Neural-network predictions.

We ran ML-r²SCAN+U on CaCo3O(PO4)3 (P21/m, #11) and found that its valence band DOS mass is 6.6 m_0.

We ran ML-r²SCAN+rVV10 on Na3AsSe3 (P213, #198) and found that its valence band DOS mass is 13.2 m_0.

We ran ML-r²SCAN+rVV10 on potassium sodium hafnium bromide (KNaHfBr6) (P-31c, #163) and found that its valence band DOS mass is 16.0 m_0.

We ran ML-r²SCAN+rVV10 on C14H18Br2N2 (P-3, #147) and found that its valence band DOS mass is 8.9 m_0.

We ran ML-r2SCAN on AgSnSbO4 (Imma) and found that its valence band DOS mass is 3.22 m_0.

When Sc7V8TcO32 (C2) is calculated with ML-r2SCAN, the valence band DOS mass is 8.1 m_0.

When Ba2VSO6 (P1, #1) is calculated with ML-r²SCAN+U, the valence band DOS mass is 8.7 m_0.

We ran ML-r²SCAN+rVV10 on Co(NH3)6(SeCN)Cl2 (C2/m) and found that its valence band DOS mass is 10.0 m_0.

When La4Cu4O4Se3Ge (P4mm, #99) is calculated with ML-r2SCAN, the valence band DOS mass is 2.15 m_0.

We ran ML-r²SCAN+rVV10 on RbMg2In2Cl7 (C2/m) and found that its valence band DOS mass is 3.73 m_0.

We ran ML-r²SCAN+rVV10 on Ge28H28I2NiO2S4 (P-1, #2) and found that its valence band DOS mass is 3.87 m_0.

When C20H25NO5 (P1) is calculated with ML-r2SCAN, the valence band DOS mass is 11.6 m_0.